Predictions of a model fitted to DFT for real and hypothetical materials (not calculations):

We ran ML-DFT (PBEsol) on a (221)-oriented IrSc surface [Pm-3m, #221] and found that its work function is 3.7 eV.

When zinc oxide (000-1) covered by Mo3Ga is calculated with ML-r2SCAN with HSE06 band edges (remark: this method failed a lab check), the electron barrier is 0.1 eV.

We ran ML-DFT (r2SCAN) on Lu9Cd3Co6CuSi2 [P4/mmm, #123] and found that its plasma frequency is 2.9 eV.

We ran ML-DFT (r2SCAN) on MgTi3Ni4 [R-3m, #166] and found that its shear modulus is 55 GPa.

When Zr7V10FeNi7Sb14 [P-62m, #189] is calculated with ML-DFT (r2SCAN), the energy of formation is -0.5 eV per atom.

We ran ML-r2SCAN+rVV10 on the (100) facet of ZnI2 (zinc iodide) [P42/nmc, #137] and found that its ionization potential is 6.3 eV.

We ran ML-DFT (r2SCAN) on Sc3NO2 [Cmcm, #63] and found that its estimated band gap is 0.0 eV.

When Ti5TaV6 [Immm, #71] is calculated with ML-DFT (r2SCAN), the estimated band gap is 0.0 eV.

When a (121)-oriented ZnAu4 surface [I4/m, #87] is calculated with ML-DFT (r2SCAN), the work function is 5.0 eV.

When Sr3BeO4 [R-3c, #167] is calculated with ML-DFT (r2SCAN), the shear modulus is 50 GPa.

When the junction between In0.875Ga0.125As0.4375P0.5625 and In0.125Al0.625Ga0.25As0.625Sb0.375 on a (001) InP substrate is calculated with ML-HSE06 + SOC (remark: this method failed a lab check), the electron barrier from the first layer into the second is 0.8 eV.

We ran ML-r2SCAN+rVV10 on Zn(0001) on V2C(111) (ζ-Fe2N structure) (remark: this method failed a lab check) and found that its work of separation is 2.7 J/m².

When zinc(0001) deposited on Mg-terminated potassium magnesium fluoride (001) (cubic perovskite type) is calculated with ML-r2SCAN+rVV10 with HSE06 band edges, the electron barrier is 4.5 eV.

We ran ML-HSE06+D3 on InSeI (indium selenoiodide) [R3m, #160] and found that its energy of formation is -0.6 eV per atom.

When ScIr4Al3 [P4/mmm, #123] is calculated with ML-DFT (r2SCAN), the plasma frequency is 3.4 eV.

We ran ML-RPBE on a (331)-oriented Sc5IrPd4In6 surface [F-43m, #216] and found that its adsorption energy of O by RPBE is -1.9 eV.

We ran ML-DFT (r2SCAN) on a (113)-oriented W3BeGa3 surface [Cmcm, #63] and found that its work function is 4.6 eV.

When the Ga vacancy in GaAs (gallium arsenide) [P63mc, #186] (growth conditions giving the lowest defect formation energy) is calculated with ML-r2SCAN+rVV10 with HSE06 band edges (remark: further charges may be stable), the formation energy with Fermi level in mid gap is 2.1 eV.

When Ti12NiAl6Si17 [Amm2, #38] is calculated with ML-r2SCAN, quasi-harmonic to first order, the mean linear thermal expansion at 300 K by r2SCAN is 10 10⁻⁶/K.

We ran ML-r2SCAN+rVV10 on SrBiSb [P21/m, #11] and found that its energy of formation is -0.8 eV per atom.

We ran ML-r2SCAN+rVV10 on the NiGa2S4 bilayer (remark: this method failed a lab check) and found that its work of separation is 0.27 J/m².

We ran ML-DFT (r2SCAN) on a (102)-oriented W2RhPt surface [P4/mmm, #123] and found that its adsorption energy of H by r2SCAN is -0.9 eV.

When amorphous Al0.38Lu0.31Y0.31O1.5 is calculated with ML-r2SCAN+rVV10 (remark: a learned potential made the glass), the formation energy is -3.6 eV/atom.

We ran ML-HSE06 + SOC on the junction between InAs0.5P0.5 and In0.25Ga0.75As0.25Sb0.75 on a (001) ZnS0.4375Te0.5625 substrate (remark: this method failed a lab check) and found that its electron barrier from the first layer into the second is 0.5 eV.

We ran ML-DFT (r2SCAN) on CaMnBeAs2 [P3m1, #156] and found that its electronic permittivity is 10.

When ZrTi3B8 [P6/mmm, #191] is calculated with ML-DFT (r2SCAN), the energy of formation is -1.1 eV per atom.

When the a-Al2O3–largely disordered Mg3Zr interface is calculated with ML-DFT (r2SCAN) (remark: a learned potential made the glass), the unrelaxed work of separation is 2.6 J/m².

When C12H15NO2 [P21, #4] is calculated with ML-DFT (r2SCAN), the electronic permittivity by r2SCAN is 2.7.

When the copper diselenide (010) [Pnnm]/praseodymium aluminate (11-20) [R-3c] interface is calculated with ML-r2SCAN+rVV10 (remark: this method failed a lab check), the work of separation is 0.5 J/m².

When amorphous Sn62Ga28Si5Zn5 oxide is calculated with ML-r2SCAN+rVV10 (remark: a learned potential made the glass), the density is 6.1 g/cm³.

When Sc14Se6S15 [P21/m] is calculated with ML-r2SCAN+rVV10, the static permittivity is 21.

When the junction between Si0.96875Ge0.03125 and Si0.34375Ge0.65625 on a (001) Si0.5Ge0.5 substrate is calculated with ML-HSE06 + SOC (remark: this method failed a lab check), the electron barrier from the first layer into the second is 0.5 eV.